Approximate values from a learned model for known or invented materials.

compound & space group & system & method & result \\
\hline
Mg13Rh & C2/m & (001) surface & ML-RPBE & adsorption energy of CH3 by RPBE 0.7 eV \\
orthorhombic ordered HoGe0.5Si0.5(013) surface & #38 & - & an ML model of the study of adsorption in HSE06 (starting from r²SCAN's structures) & adsorption energy of O by HSE06 -1.7 eV \\
orthorhombic strontium terbium silver telluride (SrTbAgTe3) & #63 & (130) face & ML-RPBE & adsorption energy of N by RPBE 1.8 eV \\
Ge3As4Se9 & P1 & (1-32) surface & an ML model of the study of adsorption in HSE06+D4 (starting from r²SCAN's structures) & adsorption energy of O by HSE06+D4 1.1 eV \\
orthorhombic cobalt copper germanide (Co2CuGe3) & #65 & (110) face & an ML model of the study of adsorption in HSE06 (starting from r²SCAN+rVV10's structures) & adsorption energy of O by HSE06 0.5 eV \\
orthorhombic ordered AlAs0.25P0.75(113) surface & #38 & - & an ML model of the study of adsorption in HSE06+D4 (starting from r²SCAN's structures) & adsorption energy of O by HSE06+D4 0.1 eV \\
monoclinic yttrium copper germanide (Y3CuGe3) & #12 & (20-1) face & an ML model of the study of adsorption in HSE06 (starting from r²SCAN's structures) & adsorption energy of O by HSE06 -1.4 eV \\
monoclinic Li2Co3AsPd18(110) surface & #12 & - & ML-RPBE & adsorption energy of Cl by RPBE -1.0 eV \\
orthorhombic Tb6Bi6Au intermetallic & #70 & (103) face & ML-RPBE & adsorption energy of O by RPBE -1.2 eV \\
rhombohedral Li3Ti12O8Br8(01-12) surface & #166 & - & ML-r2SCAN & adsorption energy of CO by r2SCAN -1.8 eV \\
rhombohedral Ti3ON(0001) surface & #148 & - & ML-RPBE & adsorption energy of C by RPBE 1.0 eV \\
Zr4Au2C3 & P-3m1 & (0001) surface & ML-r2SCAN & adsorption energy of N by r2SCAN 2.1 eV \\